* NaMg2VF8 (Cmmm): ML-r²SCAN+U K0 88 GPa
* Sr2Sb2Sn (Cmmm), (061) surface: ML-r²SCAN work function Φ 3.4 eV
* interface between W(110) and wolframite-type ZnWO4(010): ML-r²SCAN+rVV10 with HSE06 band edges electron Schottky barrier 0.4 eV
* SbF3 (R-3c), lithium interstitial: ML-HSE06 (remark: further charges may be stable) (+1/0) thermodynamic transition level above the valence band edge 3.7 eV
* MgAu deposited on 6H-SiC(0001): ML-r²SCAN with HSE06 band edges (remark: this method failed a lab check) electron Schottky barrier 1.2 eV
* Ni9Ga2As (P4/mmm): ML-PBEsol modulus of rigidity (G) 93 GPa
* Zr5Pb3 on GaAs(001): ML-r²SCAN with HSE06 band edges (remark: this method failed a lab check) electron Schottky barrier 0.5 eV
* KSc2ZrSiBa3 (R3m): ML-r²SCAN K0 16 GPa
* InSc3Sb4 (P-43m), antimony vacancy: ML-r²SCAN with HSE06 band edges (remark: further charges may be stable) (0/-1) thermodynamic transition level above the valence band edge 0.9 eV
* Ga2SbS4 (I4/m): ML-r²SCAN and r²SCAN+rVV10 ε∞ 7.0
* Ba8As5O (I-4): ML-r²SCAN+rVV10 E_form -1.6 eV per atom
* Bi (R-3m), dilute Mn impurity: ML-r²SCAN+rVV10 heat of solution with respect to the pure elemental solute 1.0 eV